Surrogate-model predictions

Q: What does surrogate r²SCAN+rVV10 give for the Al (001)/Ta-ended tungsten carbide-type TaN (0001) interface (remark: this method has passed no lab check, and failed one on pairs that react)?
A: The work of separation (WoS) is 4.51 J/m^2.

Q: What does surrogate r²SCAN+rVV10 give for Ti2O (01-11)/TlBiTe2 (01-12) (remark: this method failed a lab check: work of separation)?
A: The work of interfacial separation is 1.54 J/m^2.

Task: estimate the surrogate r²SCAN+rVV10 result for InTe (110)/Ir2Si (010).
Answer: work of interfacial separation 1.93 J/m^2

Task: estimate the surrogate r²SCAN+rVV10 result for IrO2 (100)/cubic LaAlO3 (110) (remark: this method failed a lab check: work of separation).
Answer: work of interfacial separation 3.24 J/m^2

Q: What does surrogate r²SCAN+rVV10 give for PtGe2 (110)/TiGa3 (001)?
A: The work of interfacial separation is 2.28 J/m^2.

Q: What does surrogate r²SCAN+rVV10 give for NdGa2 (10-12)/MgO (100) (remark: this method failed a lab check: work of separation)?
A: The work of interfacial separation is 0.88 J/m^2.

Q: What does surrogate r²SCAN+rVV10 give for tetragonal ZrO2 (100)/Y3GaO6 (110)?
A: The work of interfacial separation is 1.99 J/m^2.

Q: What does surrogate r²SCAN+rVV10 give for Mg (10-10)/MnTe (0001) (remark: this method failed a lab check: work of separation)?
A: The work of interfacial separation is 0.85 J/m^2.

Q: What does surrogate r²SCAN+rVV10 give for FePt (101)/CaMgC2O6 (10-11) (remark: this method failed a lab check: work of separation)?
A: The work of interfacial separation is 0.52 J/m^2.

Task: estimate the surrogate r²SCAN+rVV10 result for Hf3AlN (021)/NiGe (001).
Answer: work of interfacial separation 3.77 J/m^2

Task: estimate the surrogate r²SCAN+rVV10 result for tetragonal HfO2 (001)/tetragonal ZrO2 (001).
Answer: work of interfacial separation 2.63 J/m^2

Task: estimate the surrogate r²SCAN+rVV10 result for Pm-3m FeCo(110) on Pm-3m SrTl(110).
Answer: work of interfacial separation 2.36 J/m^2

Task: estimate the surrogate r²SCAN+rVV10 result for Pm-3m LaZn(111) on Fd-3m NdMg2(111).
Answer: work of interfacial separation 1.86 J/m^2

Q: What does surrogate r²SCAN+rVV10 give for Fm-3m YB12(110) on Fm-3m Mg2Si(110) (remark: this method failed a lab check: work of separation)?
A: The work of interfacial separation is 2.23 J/m^2.

Q: What does surrogate r²SCAN+rVV10 give for Fm-3m Th(100) on Pnna GeAsSe(001) (remark: this method failed a lab check: work of separation)?
A: The work of interfacial separation is 2.51 J/m^2.

Q: What does surrogate r²SCAN+rVV10 give for Cu3Al (001)/Ag (110)?
A: The work of interfacial separation is 2.64 J/m^2.